These calculated values have been blurred a little, so none is exact

At the approximate r2SCAN level, W on Mo moving with a neighbouring V_Mo in Mo (bcc) shows a migration enthalpy (in all three dimensions) of 1.86 eV.

At the approximate r2SCAN level, Ag migration by the interstitial mechanism in ZnTe in F-43m (zinc-blende, charge +1) shows a rate-limiting migration barrier (in all three dimensions) of 0.39 eV.

According to approximate r2SCAN, Sn interstitial in charge state 0 in YOF in R-3m (rhombohedral) (remark: The r2SCAN search in the smaller supercell gave a path whose top lies 0.5 eV above this path's highest saddle in that same cell; In r2SCAN another form that isn't compact lies up to 0.6 eV below the one that the barrier counts from; In r2SCAN the search met a form with two or more host atoms on other elements' sites, 2.4 eV under the path's top; The lowest form's or the saddle's largest moves, in the smaller cell and then in HSE06, add up to over 0.8 Å, so HSE06's value is less sure) has a hopping barrier for long-range diffusion (within the (0 0 1) plane) of 0.92 eV.

According to approximate r2SCAN, Si atom at an interstitial site [+4] in rutile TiO2 has a migration enthalpy (along [0 0 1]) of 0.03 eV.

At the approximate r2SCAN level, the S_O–V_O complex with charge 0 in MgO in Fm-3m (rock-salt) shows a rate-limiting migration barrier (in all three dimensions) of 5.02 eV.

According to approximate r2SCAN, Nb_Al–V_Al pair in fcc Al has a migration energy (in all three dimensions) of 1.93 eV.

According to approximate r2SCAN, the +1 state of the Ga interstitial in ZrSiO4 in I41/amd (zircon-type) has a migration barrier (along [0 0 1]) of 0.23 eV.

At the approximate HSE06 level, Ni_i^0 in In0.5Ga0.5As, with In and Ga in alternate (001) planes (the real alloy is mostly random) shows a long-range migration barrier (in all three dimensions) of 0.65 eV.

According to approximate HSE06, vacancy-mediated C_O (V_O partner) carrying total charge 0 in hexagonal La2O3 has a migration enthalpy (within the (0 0 1) plane) of 0.7 eV.

According to approximate HSE06, migration of interstitial N in In2O3 in Ia-3 (bixbyite, charge +3) has a long-range migration barrier (in all three dimensions) of 1.08 eV.

At the approximate r2SCAN level, the +5 state of Ta_i in ZnO (wurtzite) (remark: In r2SCAN a form with the displaced host atom further from the guest, or the host further rearranged, lies up to 0.8 eV below the lowest compact form) shows a migration energy (within the (0 0 1) plane) of 1.08 eV.

At the approximate HSE06 level, S_N–V_N pair, q = +2 in GaN in P63mc (wurtzite) (remark: The guest and the vacancy have formal charges of one sign, so they may repel, and be kept together only by the definition) shows a hopping barrier for long-range diffusion (within the (0 0 1) plane) of 4.78 eV.

At the approximate r2SCAN level, Sn migration by the vacancy mechanism in C in Fd-3m (diamond-cubic, on C's site, paired with a vacancy of C, charge -2) (remark: r2SCAN's barrier changed by -0.90 eV from the smaller supercell to the larger, so it may not be converged in the cell's size) shows a migration barrier (in all three dimensions) of 10.47 eV.

According to approximate HSE06, B atom at an interstitial site in the +3 charge state in ZnS (zinc-blende) has an activation energy for migration (in all three dimensions) of 1.7 eV.

At the approximate r2SCAN level, Ir-site In with an adjacent Ir vacancy in Ir (fcc) shows a migration energy (in all three dimensions) of 2.77 eV.

According to approximate r2SCAN, Ca interstitial in charge state +2 in β-Si3N4 has an activation energy for migration (along [0 0 1]) of 0.35 eV.